ML estimates for real and hypothetical materials

At the ML-r2SCAN meta-GGA level, BaCd3 (Iba2) shows a resistivity ρ at 300 K of 57 μΩ·cm.
At the ML-r2SCAN meta-GGA level, CaFe2Si2 (I4/mmm) shows a resistivity ρ at 300 K of 34 μΩ·cm.
According to ML-r2SCAN meta-GGA, TaN (Fm-3m) has a resistivity ρ at 300 K of 17 μΩ·cm.
According to ML-DFT (PBEsol), RuCoLa6 (R-3) has a resistivity ρ at 300 K of 125 μΩ·cm.
According to ML-r2SCAN meta-GGA, Ni3NaSi (P6/mmm) has a resistivity ρ at 300 K of 11 μΩ·cm.
According to ML-DFT (PBEsol), ZrTiAl (I4/mmm) has a resistivity ρ at 300 K of 61 μΩ·cm.
According to ML-r2SCAN meta-GGA, Cr5LiC9Te4Se4 (C2/m) has a resistivity ρ at 300 K of 61 μΩ·cm.
According to ML-r2SCAN meta-GGA, BiPdSe (P213) has a resistivity ρ at 300 K of 48 μΩ·cm.
According to ML-r2SCAN meta-GGA, Ta2GaC (P63/mmc) has a resistivity ρ at 300 K of 19 μΩ·cm.
According to ML-r2SCAN meta-GGA, MnInC12 (Immm) has a resistivity ρ at 300 K of 16 μΩ·cm.
According to ML-DFT (PBEsol), Ti2PrYb3 (R-3m) has a resistivity ρ at 300 K of 87 μΩ·cm.
According to ML-DFT (PBEsol), PdIrYLa (I4mm) has a resistivity ρ at 300 K of 16 μΩ·cm.